Neural-network predictions for materials that may not exist:

* junction between β-Al0.75In0.25GaO3 and β-AlGaO3 (substrate: β-Al1.25In0.5Ga0.25O3(001)): an ML model of a dielectric-dependent hybrid + SOC (remark: this method failed a lab check) valence band step from β-AlGaO3 to β-Al0.75In0.25GaO3 0.1 eV
* junction between CaZr0.5Sn0.5O3 and La0.5Bi0.5GaO3 (substrate: KSbO3(001)): an ML model of a dielectric-dependent hybrid + SOC (remark: this method failed a lab check) valence band step from La0.5Bi0.5GaO3 to CaZr0.5Sn0.5O3 -1.4 eV
* junction between BaTiO3 and K0.5Na0.5NbO3 (substrate: BiScO3(001)): an ML model of a dielectric-dependent hybrid + SOC (remark: this method failed a lab check) valence band step from K0.5Na0.5NbO3 to BaTiO3 0.1 eV
* junction between CaTi0.5Ge0.5O3 and BiGaO3 (substrate: La0.5Y0.5ScO3(001)): an ML model of a dielectric-dependent hybrid + SOC (remark: this method failed a lab check) valence band step from BiGaO3 to CaTi0.5Ge0.5O3 -1.0 eV
* PbSnO3/La0.5Bi0.5ScO3 on KNbO3(001): an ML model of a dielectric-dependent hybrid + SOC (remark: this method failed a lab check) valence band step from La0.5Bi0.5ScO3 to PbSnO3 -0.3 eV
* junction between Ba0.5Pb0.5Hf0.75Ti0.25O3 and SrZrO3 (substrate: SrZrO3(001)): an ML model of a dielectric-dependent hybrid + SOC (remark: this method failed a lab check) valence band step from SrZrO3 to Ba0.5Pb0.5Hf0.75Ti0.25O3 0.9 eV
* junction between Ba0.5Ca0.5HfO3 and PbZr0.75Sn0.25O3 (substrate: PbHfO3(001)): an ML model of a dielectric-dependent hybrid + SOC (remark: this method failed a lab check) valence band step from PbZr0.75Sn0.25O3 to Ba0.5Ca0.5HfO3 -1.2 eV
* junction between K0.5Na0.5NbO3 and PbZr0.25Ge0.75O3 (substrate: SrTiO3(001)): an ML model of a dielectric-dependent hybrid + SOC (remark: this method failed a lab check) valence band step from PbZr0.25Ge0.75O3 to K0.5Na0.5NbO3 -0.8 eV
* junction between BaZr0.75Ti0.25O3 and SrHf0.5Sn0.5O3 (substrate: Ba0.5Ca0.5Hf0.25Sn0.75O3(001)): an ML model of a dielectric-dependent hybrid + SOC (remark: this method failed a lab check) valence band step from SrHf0.5Sn0.5O3 to BaZr0.75Ti0.25O3 0.5 eV
* Sr0.5Pb0.5Hf0.75Ge0.25O3/AgNbO3 on YInO3(001): an ML model of a dielectric-dependent hybrid + SOC (remark: this method failed a lab check) valence band step from AgNbO3 to Sr0.5Pb0.5Hf0.75Ge0.25O3 0.0 eV
* junction between CaTiO3 and K0.5Na0.5SbO3 (substrate: SrTiO3(001)): an ML model of a dielectric-dependent hybrid + SOC (remark: this method failed a lab check) valence band step from K0.5Na0.5SbO3 to CaTiO3 0.7 eV
* junction between β-Al1.25In0.25Ga0.5O3 and β-Al1.5In0.25Ga0.25O3 (substrate: β-Al0.75Ga1.25O3(010)): an ML model of a dielectric-dependent hybrid + SOC (remark: this method failed a lab check) valence band step from β-Al1.5In0.25Ga0.25O3 to β-Al1.25In0.25Ga0.5O3 0.1 eV